{"compound": "RbBa2NaSb2Se8", "space_group": "Pc, no. 7", "method": "ML-r2SCAN+rVV10", "G-modulus [GPa]": 10.9}
{"compound": "MgCa2BeO4(1 0 2) surface", "space_group": "I-42m, no. 121", "system": "from the bulk band edges", "method": "ML-DFT (r2SCAN)", "ionization potential [eV]": 4.65}